These calculated values have been blurred a little, so none is exact

Ca on Al's site next to Mg on Al's site in alpha-Al2O3 (R-3c) was studied in approximate HSE06 (remark: the host may rearrange around Ca_Al–Mg_Al(+1)), where its donor ionization energy (0/+1) equals 8 eV. The (Zr_Ga–Vac_O) defect complex in β-gallia was studied in approximate HSE06 (remark: at or just beyond a band edge in HSE06), where its (−1/0) acceptor level below the conduction band equals -0.56 eV.